Machine-learning estimates, not calculations

compound, functional, remark, work of separation [J/m²]
orthorhombic HfTe₅(010) on a rhombohedral NaTmS₂(0001) substrate, surrogate r2SCAN+rVV10, this method failed a lab check: work of separation, 0.38
rhombohedral RbTmS₂(101̄4) on an α-Mg₃Sb₂(0001) substrate, surrogate r2SCAN+rVV10, -, 0.9